Machine-learning estimates, not calculations

At the ML-HSE06 level, Se on the S sublattice paired with S at an interstitial site at nearest-neighbour distance in 2H-MoS2 (remark: shallow levels aren't counted) shows a ε(0/-2) referenced to the valence band edge of 1.36 eV.

According to ML-estimated HSE06, the Ca_Zn substitutional defect next to a vacancy left by a missing Ga atom in crystalline InGaZnO4, with Ga and Zn ordered in rows has an energy released by the reaction Ca_Zn(0) + v_Ga(-3) → Ca_Zn–v_Ga(-3) of 0.24 eV.

At the ML-estimated HSE06 level, Si on Al's site next to interstitial N in θ-Al2O3 (remark: shallow levels aren't counted) shows a ε(+1/0) above the valence band maximum of 2.16 eV.

At the ML-predicted DFT-HSE06 level, an interstitial vanadium atom next to Hf-site La in monoclinic HfO2 [P21/c] (remark: shallow levels aren't counted) shows a (2+/3+) charge transition level above the VBM of 0.13 eV.

At the surrogate HSE06 level, a Cu interstitial paired with a K atom at an interstitial site in wurtzite ZnO (remark: shallow levels aren't counted) shows a transition level for +3/+2 relative to the VBM of 0.41 eV.

According to ML-estimated HSE06, W in place of one Zr atom beside N substituting for O in monoclinic ZrO2 [P21/c] has a binding energy of the complex formed via N_O(-1) + W_Zr(+1) → N_O–W_Zr(0) of 0.75 eV.

According to ML-estimated HSE06, Ba on Sn's site next to N on O's site in α-SnO (remark: shallow levels aren't counted) has a 0/-1 thermodynamic level (from VBM) of 0.31 eV.

At the ML-r2SCAN level, Si in interstitial configuration in charge state +2 in hexagonal La2O3 shows a diffusion barrier of 1.66 eV.

According to ML-estimated HSE06, a nearest-neighbor pair of a nitrogen atom occupying an oxygen site and silver replacing a silicon atom in orthorhombic Si2N2O (remark: shallow levels aren't counted) has a depth of the -3/-4 level below the CBM of 2.02 eV.

According to ML-predicted HSE06, the nearest-neighbour configuration of As substituting for Si and Ni at an interstitial site in 4H-SiC has a charge-conserving binding energy for As_Si(+1) + Ni_i(0) → As_Si–Ni_i(+1) of 0.09 eV.

At the ML-HSE06 level, Ge on Si's site next to interstitial Li in beta-Si3N4 [P63/m] (remark: shallow levels aren't counted) shows a +1/-1 charge-state transition energy above the VBM of 3.79 eV.

According to ML-HSE06, the N-on-O substitution and substitutional Te on the O site side by side in Hf0.5Zr0.5O2 in hafnia's polar orthorhombic form, with Hf and Zr in alternate (001) planes has a binding energy (positive if they attract) (N_O(+3) + Te_O(+4) → N_O–Te_O(+7)) of 0.25 eV.